Machine-learning estimates for real and hypothetical materials

We ran ML-DFT (r2SCAN) on a solid solution of zinc in molybdenum at a temperature of 650 K and found that its Gibbs energy of GB segregation is -0.5 eV.

When N in Cu at 400 K is calculated with ML-DFT (r2SCAN), the Gibbs energy of GB segregation is -0.7 eV.